Machine-learning estimates, not calculations

At the surrogate r2SCAN+rVV10 level, cubic Ti3AlN(100)/cubic CsHgF3(100) (remark: this method failed a lab check: work of separation) shows a work of separation of 3.72 J/m2.

At the surrogate r2SCAN+rVV10 level, orthorhombic Cu2GeTe3(010)/cubic GaSb(100) (remark: this method failed a lab check: work of separation) shows a work of separation of 0.97 J/m2.

At the surrogate r2SCAN+rVV10 level, cubic CdTe(100)/tetragonal BaZrN2(001) shows a work of separation of 0.82 J/m2.

According to surrogate r2SCAN+rVV10, tetragonal Dy2O2Te(103)/tetragonal Bi2O2Te(103) has a work of separation of 1.3 J/m2.

According to surrogate r2SCAN+rVV10, cubic NiMnSb(100)/hexagonal InGaO3(11-20) (remark: this method failed a lab check: work of separation) has a work of separation of 2.29 J/m2.

According to surrogate r2SCAN+rVV10, the YB2(10−11)–Nb(110) interface (remark: this method has passed no lab check, and failed one on pairs that react) has a work of separation of 3.16 J/m2.

At the surrogate r2SCAN+rVV10 level, hexagonal Hf2S(10-12)/orthorhombic KO(010) (remark: this method failed a lab check: work of separation) shows a work of separation of 1.98 J/m2.

According to surrogate r2SCAN+rVV10, the W-terminated W2B(001)–Ag(111) interface (remark: this method has passed no lab check, and failed one on pairs that react) has a work of separation of 3.35 J/m2.